# Learned estimates of DFT results for materials that may not exist

SbNS2Cl6 (Immm)
functional: ML-r2SCAN+rVV10
electron effective mass m*: 1.6 m₀

monoclinic GeSn2VF8 (C2)
functional: ML-r2SCAN+U
electron effective mass m*: 1.0 m₀

TlLa(SeO3)2 (C2/c)
functional: ML-r2SCAN
electron effective mass m*: 1.7 m₀

CaFeO4 (I41/amd)
functional: ML-r2SCAN+U
electron effective mass m*: 3 m₀

orthorhombic Na2PtInF7 (Pnma)
functional: ML-r2SCAN+U
electron effective mass m*: 2.2 m₀

orthorhombic Ca2PtO4 (Cmmm)
functional: ML-r2SCAN
electron effective mass m*: 1.2 m₀

cubic Ca3Be3Se2O12 (Ia-3d)
functional: ML-r2SCAN, without spin-orbit coupling, over all directions
electron effective mass m*: 0.6 m₀

orthorhombic Rb2As3 (Fmmm)
functional: ML-r2SCAN+rVV10
electron effective mass m*: 0.7 m₀

orthorhombic Rb2MnGeS4 (Ccce)
functional: ML-r2SCAN
electron effective mass m*: 1.9 m₀

orthorhombic LaGaOS2 (Pca2_1)
functional: ML-r2SCAN
electron effective mass m*: 1.1 m₀

orthorhombic PbGa2O4 (Ama2)
functional: ML-r2SCAN
electron effective mass m*: 1.2 m₀

Na2CdS2 (P3m1)
functional: ML-r2SCAN+rVV10
electron effective mass m*: 0.24 m₀

monoclinic BaMoN3 (C2/m)
functional: ML-r2SCAN
electron effective mass m*: 2.2 m₀

CsNpInS4Cl10 (P312)
functional: ML-r2SCAN+rVV10
electron effective mass m*: 43 m₀

tetragonal K2UTiO6 (I4/mmm)
functional: ML-r2SCAN+U
electron effective mass m*: 16 m₀

GaTiSbO6 (P321)
functional: ML-r2SCAN+rVV10
electron effective mass m*: 1.2 m₀

orthorhombic SN2 (Pmc2_1)
functional: ML-r2SCAN+rVV10
electron effective mass m*: 1.4 m₀

Cs17Ca7Sc2H37 (I4/mmm)
functional: ML-r2SCAN
electron effective mass m*: 1.0 m₀

triclinic Hg4AsSe4Br3 (P-1)
functional: ML-r2SCAN
electron effective mass m*: 0.5 m₀

monoclinic Ra3Sr3ThPo2Te6 (P2_1/c)
functional: ML-r2SCAN+rVV10
electron effective mass m*: 0.5 m₀

Na2Sr3PaSe6 (C2/m)
functional: ML-r2SCAN+rVV10
electron effective mass m*: 4 m₀

monoclinic LiHgTaSe5 (C2/c)
functional: ML-r2SCAN
electron effective mass m*: 0.5 m₀

Rb2HfF6 (P-3m1)
functional: ML-r2SCAN
electron effective mass m*: 0.6 m₀

rhombohedral La3CNCl2 (R3m)
functional: ML-r2SCAN+rVV10
electron effective mass m*: 0.8 m₀